compound & functional & remark & rigid work of separation [J m-2] \\
\hline
CrIr/amorphous silica gate stack & ML-r²SCAN & a learned potential made the glass & 1.14 \\
crystalline Ta3ZrC4/amorphous zirconia gate stack & ML-r²SCAN & a learned potential made the glass & 2.07 \\
SrTl on amorphous ZrO2 with 4.5 O/nm² between them & ML-r²SCAN & a learned potential made the glass & 3.12 \\
InCa on amorphous HfO2 & ML-r²SCAN & a learned potential made the glass & 2.43 \\
crystalline MoIrN2 on amorphous ZrO2 & ML-r²SCAN & a learned potential made the glass & 2.35 \\
crystalline MoC on amorphous HfSiO4 & ML-r²SCAN & a learned potential made the glass & 0.88 \\
Ru3Mo/amorphous silica gate stack & ML-r²SCAN & a learned potential made the glass & 1.09 \\
In3Ru/amorphous hafnium oxide gate stack & ML-r²SCAN & a learned potential made the glass & 0.48 \\
Ru3Sr on amorphous Al2O3 & ML-r²SCAN & a learned potential made the glass & 1.83 \\
crystalline Au3Hf on amorphous Al2O3 & ML-r²SCAN & a learned potential made the glass & 2.09 \\
Bi3Pb/amorphous hafnium oxide gate stack & ML-r²SCAN & a learned potential made the glass & 0.25 \\
NiZr3/amorphous alumina gate stack & ML-r²SCAN & a learned potential made the glass & 3.48 \\